a-Nd<sub>0.6</sub>Sn<sub>0.4</sub>O<sub>1.7</sub>–GaN interface; ML-r2SCAN with hybrid band edges (remark: a learned potential made the glass; this method failed a lab check; 4f levels left out); conduction band discontinuity ΔE<sub>c</sub> (positive if higher in Nd<sub>0.6</sub>Sn<sub>0.4</sub>O<sub>1.7</sub>): 0.20 eV
amorphous Hf0.8Sr0.2O1.31N0.33 on 4H-SiC; ML-r2SCAN with hybrid band edges (remark: a learned potential made the glass; this method failed a lab check); conduction band discontinuity ΔE<sub>c</sub> (positive if higher in Hf<sub>0.8</sub>Sr<sub>0.2</sub>O<sub>1.31</sub>N<sub>0.33</sub>): 0.42 eV
a-Y<sub>0.7</sub>P<sub>0.3</sub>O<sub>1.8</sub>–Si interface; ML-r2SCAN with hybrid band edges (remark: a learned potential made the glass; this method failed a lab check); conduction band discontinuity ΔE<sub>c</sub> (positive if higher in Y<sub>0.7</sub>P<sub>0.3</sub>O<sub>1.8</sub>): 2.49 eV
a-Ti<sub>0.7</sub>Hf<sub>0.3</sub>O<sub>2</sub>–Ga<sub>2</sub>AsSb interface; ML-r2SCAN with hybrid band edges (remark: a learned potential made the glass; this method failed a lab check); conduction band discontinuity ΔE<sub>c</sub> (positive if higher in Ti<sub>0.7</sub>Hf<sub>0.3</sub>O<sub>2</sub>): 1.28 eV
a-Al<sub>0.9</sub>Ga<sub>0.1</sub>O<sub>1.5</sub>–InGaSb<sub>2</sub> interface; ML-r2SCAN with hybrid band edges (remark: a learned potential made the glass; this method failed a lab check); conduction band discontinuity ΔE<sub>c</sub> (positive if higher in Al<sub>0.9</sub>Ga<sub>0.1</sub>O<sub>1.5</sub>): 2.71 eV
a-Ga<sub>0.7</sub>Ta<sub>0.3</sub>O<sub>1.8</sub>–InAlAs<sub>2</sub> interface; ML-r2SCAN with hybrid band edges (remark: a learned potential made the glass; this method failed a lab check); conduction band discontinuity ΔE<sub>c</sub> (positive if higher in Ga<sub>0.7</sub>Ta<sub>0.3</sub>O<sub>1.8</sub>): 0.71 eV
a-Ti<sub>0.7</sub>Sc<sub>0.3</sub>O<sub>1.13</sub>N<sub>0.48</sub>–4H-SiC interface; ML-r2SCAN with hybrid band edges (remark: a learned potential made the glass; this method failed a lab check); conduction band discontinuity ΔE<sub>c</sub> (positive if higher in Ti<sub>0.7</sub>Sc<sub>0.3</sub>O<sub>1.13</sub>N<sub>0.48</sub>): -0.80 eV
a-Lu<sub>2</sub>O<sub>3</sub>–InGaAs<sub>2</sub> interface; ML-r2SCAN with hybrid band edges (remark: a learned potential made the glass; this method failed a lab check); conduction band discontinuity ΔE<sub>c</sub> (positive if higher in Lu<sub>2</sub>O<sub>3</sub>): 2.55 eV
amorphous La0.9Ta0.1O1.6 on monolayer WS2; ML-r2SCAN with hybrid band edges (remark: a learned potential made the glass; this method failed a lab check); conduction band discontinuity ΔE<sub>c</sub> (positive if higher in La<sub>0.9</sub>Ta<sub>0.1</sub>O<sub>1.6</sub>): 3.43 eV
amorphous Sr0.7Si0.3O1.3 on 4H-SiC; ML-r2SCAN with hybrid band edges (remark: a learned potential made the glass; this method failed a lab check); conduction band discontinuity ΔE<sub>c</sub> (positive if higher in Sr<sub>0.7</sub>Si<sub>0.3</sub>O<sub>1.3</sub>): 0.56 eV
amorphous La0.6Hf0.4O1.7 on GaN; ML-r2SCAN with hybrid band edges (remark: a learned potential made the glass; this method failed a lab check); conduction band discontinuity ΔE<sub>c</sub> (positive if higher in La<sub>0.6</sub>Hf<sub>0.4</sub>O<sub>1.7</sub>): 1.83 eV
a-P<sub>0.9</sub>Be<sub>0.1</sub>O<sub>2.35</sub>–Si interface; ML-r2SCAN with hybrid band edges (remark: a learned potential made the glass; this method failed a lab check); conduction band discontinuity ΔE<sub>c</sub> (positive if higher in P<sub>0.9</sub>Be<sub>0.1</sub>O<sub>2.35</sub>): 3.93 eV
a-Ga<sub>0.5</sub>Sr<sub>0.5</sub>O<sub>1.5</sub>C<sub>0.17</sub>–4H-SiC interface; ML-r2SCAN with hybrid band edges (remark: a learned potential made the glass; this method failed a lab check); conduction band discontinuity ΔE<sub>c</sub> (positive if higher in Ga<sub>0.5</sub>Sr<sub>0.5</sub>O<sub>1.5</sub>C<sub>0.17</sub>): -0.14 eV
amorphous NiO on 4H-SiC; ML-r2SCAN with hybrid band edges (remark: a learned potential made the glass; this method failed a lab check); conduction band discontinuity ΔE<sub>c</sub> (positive if higher in NiO): 0.49 eV
amorphous B2Be2O5 on monolayer WSe2; ML-r2SCAN with hybrid band edges (remark: a learned potential made the glass; this method failed a lab check); conduction band discontinuity ΔE<sub>c</sub> (positive if higher in B<sub>2</sub>Be<sub>2</sub>O<sub>5</sub>): 2.74 eV
a-Si<sub>0.6</sub>Zr<sub>0.4</sub>O<sub>2</sub>–4H-SiC interface; ML-r2SCAN with hybrid band edges (remark: a learned potential made the glass; this method failed a lab check); conduction band discontinuity ΔE<sub>c</sub> (positive if higher in Si<sub>0.6</sub>Zr<sub>0.4</sub>O<sub>2</sub>): 1.72 eV
a-Hf<sub>0.6</sub>Zn<sub>0.4</sub>O<sub>0.97</sub>N<sub>0.42</sub>–GaN interface; ML-r2SCAN with hybrid band edges (remark: a learned potential made the glass; this method failed a lab check); conduction band discontinuity ΔE<sub>c</sub> (positive if higher in Hf<sub>0.6</sub>Zn<sub>0.4</sub>O<sub>0.97</sub>N<sub>0.42</sub>): 0.83 eV
amorphous Sc0.8Y0.2O1.5 on GaSb; ML-r2SCAN with hybrid band edges (remark: a learned potential made the glass; this method failed a lab check); conduction band discontinuity ΔE<sub>c</sub> (positive if higher in Sc<sub>0.8</sub>Y<sub>0.2</sub>O<sub>1.5</sub>): 2.24 eV
a-AlGaO<sub>3</sub>–ML WS<sub>2</sub> interface; ML-r2SCAN with hybrid band edges (remark: a learned potential made the glass; this method failed a lab check); conduction band discontinuity ΔE<sub>c</sub> (positive if higher in AlGaO<sub>3</sub>): 0.57 eV
amorphous Al0.9Sr0.1O1.45 on monolayer MoTe2; ML-r2SCAN with hybrid band edges (remark: a learned potential made the glass; this method failed a lab check); conduction band discontinuity ΔE<sub>c</sub> (positive if higher in Al<sub>0.9</sub>Sr<sub>0.1</sub>O<sub>1.45</sub>): 1.83 eV
amorphous Pr0.6Lu0.4O1.5 on 4H-SiC; ML-r2SCAN with hybrid band edges (remark: a learned potential made the glass; this method failed a lab check; 4f levels left out); conduction band discontinuity ΔE<sub>c</sub> (positive if higher in Pr<sub>0.6</sub>Lu<sub>0.4</sub>O<sub>1.5</sub>): -0.11 eV
amorphous Ga2Zr2O7 on monolayer MoS2; ML-r2SCAN with hybrid band edges (remark: a learned potential made the glass; this method failed a lab check); conduction band discontinuity ΔE<sub>c</sub> (positive if higher in Ga<sub>2</sub>Zr<sub>2</sub>O<sub>7</sub>): 1.52 eV
amorphous Sr0.6Ge0.4O1.4 on GaAs; ML-r2SCAN with hybrid band edges (remark: a learned potential made the glass; this method failed a lab check); conduction band discontinuity ΔE<sub>c</sub> (positive if higher in Sr<sub>0.6</sub>Ge<sub>0.4</sub>O<sub>1.4</sub>): 1.37 eV
a-Hf<sub>0.6</sub>P<sub>0.4</sub>O<sub>2.2</sub>–GaN interface; ML-r2SCAN with hybrid band edges (remark: a learned potential made the glass; this method failed a lab check); conduction band discontinuity ΔE<sub>c</sub> (positive if higher in Hf<sub>0.6</sub>P<sub>0.4</sub>O<sub>2.2</sub>): 3.08 eV